Calculated results with some random noise added

Q: What does approximate HSE06 give for the H_i-H_i pair in polar orthorhombic HfO2?
A: The +2/0 level relative to the VBM is 4.06 eV.

Q: What does approximate HSE06 give for the C_Si-Cl_i pair in diamond cubic Si in Fd-3m (remark: the host may rearrange around C_Si–Cl_i(0))?
A: The E(+1/0) − E_VBM is 0.6 eV.

Q: What does approximate HSE06 give for Al occupying one Hf site and the Ta-on-Hf substitution side by side in HfZrO4 in Pc (an ordered alloy) (remark: the host may rearrange around Al_Hf–Ta_Hf(+2))?
A: The transition level above valence band (+2/+1) is 0.25 eV.

Task: estimate the approximate HSE06 result for a vacancy left by a missing N atom as a nearest neighbour of substitutional S on the N site in wurtzite AlN in P63mc.
Answer: ε(-1/-2) referenced to the valence band edge 5.25 eV

Q: What does approximate HSE06 give for the Si_Y-H_i complex in bixbyite Y2O3 (remark: Si_Y–H_i(-2) has rearranged away from the named sites)?
A: The ε(0/-2) referenced to the valence band edge is 4.68 eV.

Task: estimate the approximate HSE06 result for the Cl_O-F_O complex in monoclinic ZrO2.
Answer: (+2/+1) level measured from the valence band maximum 4.77 eV

Task: estimate the approximate HSE06 result for the Ca_Ga-Mg_Ga pair in beta-Ga2O3.
Answer: transition level for -1/-2 relative to the VBM 0.67 eV

Task: estimate the approximate HSE06 result for the In_Ga substitutional defect paired with an empty N lattice site at nearest-neighbour distance in wurtzite GaN in P63mc.
Answer: transition level above valence band (+2/+1) 0.52 eV